Predictions of a model fitted to DFT (not calculations):

Pnma HfSi(001) on C2/c Y2GeO5(20-1) / ML-r²SCAN+rVV10 with HSE06 band edges (remark: this method failed a lab check) / electron barrier 1.40 eV
film of Nb4AlC3(0001) on LiI(110) / ML-r²SCAN+rVV10 with HSE06 band edges (remark: this method failed a lab check) / electron barrier 1.46 eV
film of Cu(110) on MgO(100) / ML-r²SCAN+rVV10 with HSE06 band edges (remark: this method failed a lab check) / electron barrier 3.12 eV
film of TaC(100) on cubic La2O3(110) / ML-r²SCAN+rVV10 with HSE06 band edges (remark: this method failed a lab check) / electron barrier 1.39 eV
film of monoclinic MoTe2(001) on GaF3(11-20) / ML-r²SCAN+rVV10 with HSE06 band edges (remark: this method failed a lab check) / electron barrier 0.28 eV
film of CuAl(10-1) on MnTe(10-12) / ML-r²SCAN+rVV10 with HSE06 band edges (remark: this method failed a lab check) / electron barrier 0.64 eV
film of Ni2Si(001) on 4H SiC(11-20) / ML-r²SCAN+rVV10 with HSE06 band edges (remark: this method failed a lab check) / electron barrier 1.72 eV
film of PrH2(111) on rhombohedral LaAlO3(0001) / ML-r²SCAN+rVV10 with HSE06 band edges (remark: this method failed a lab check; 4f levels left out) / electron barrier 0.59 eV
film of NdCd(100) on AgLaOS(001) / ML-r²SCAN+rVV10 with HSE06 band edges (remark: this method failed a lab check; 4f levels left out) / electron barrier 0.28 eV
Cmcm VB(010) on R-3m TlBiS2(0001) / ML-r²SCAN+rVV10 with HSE06 band edges (remark: this method failed a lab check) / electron barrier -0.60 eV
Fm-3m Pt(111) on I-42d CaGeN2(001) / ML-r²SCAN+rVV10 with HSE06 band edges (remark: this method failed a lab check) / electron barrier 2.70 eV
Im-3m Nb(110) on F-43m TiPtSn(110) / ML-r²SCAN+rVV10 with HSE06 band edges (remark: this method failed a lab check) / electron barrier 0.67 eV
Pbcn Mo2C(010) on P63mc AlN(10-10), fit 3 / ML-r²SCAN+rVV10 with HSE06 band edges (remark: this method failed a lab check) / electron barrier 2.57 eV
film of TiSi2(010) (Cmcm) on NaTmS2(10-14) / ML-r²SCAN+rVV10 with HSE06 band edges (remark: this method failed a lab check; 4f levels left out) / electron barrier 0.66 eV
film of ThTe(100) on PbSe(100) / ML-r²SCAN+rVV10 with HSE06 band edges (remark: this method failed a lab check) / electron barrier -0.04 eV
film of NiSb2(101) on Ag2SiS3(001) / ML-r²SCAN+rVV10 with HSE06 band edges (remark: this method failed a lab check) / electron barrier 1.43 eV
film of Nb4O5(100) on BaB2Se6(001) / ML-r²SCAN+rVV10 with HSE06 band edges (remark: this method failed a lab check) / electron barrier 1.26 eV
film of Pt2Si(100) on Bi2Se3(0001) / ML-r²SCAN+rVV10 with HSE06 band edges (remark: this method failed a lab check) / electron barrier -0.78 eV
film of SrMg(110) on cubic CdS(110) / ML-r²SCAN+rVV10 with HSE06 band edges (remark: this method failed a lab check) / electron barrier -0.08 eV
film of RuO2(110) on SrSnO3(001), coincidence cell 2 / ML-r²SCAN+rVV10 with HSE06 band edges (remark: this method failed a lab check) / electron barrier 0.95 eV
film of Pt3Si(10-1) on InGaN2(100) [wurtzite (11-20)] / ML-r²SCAN+rVV10 with HSE06 band edges (remark: this method failed a lab check) / electron barrier 0.20 eV
P63/mmc Ta3AlC2(0001) on P3221 SiO2(10-10) / ML-r²SCAN+rVV10 with HSE06 band edges (remark: this method failed a lab check) / electron barrier 2.80 eV
film of NbSe3(10-1) on RbTbS2(0001) / ML-r²SCAN+rVV10 with HSE06 band edges (remark: this method failed a lab check; 4f levels left out) / electron barrier 2.89 eV
film of Cu3Sn(001) on CaO(100), coincidence cell 2 / ML-r²SCAN+rVV10 with HSE06 band edges (remark: this method failed a lab check) / electron barrier 2.70 eV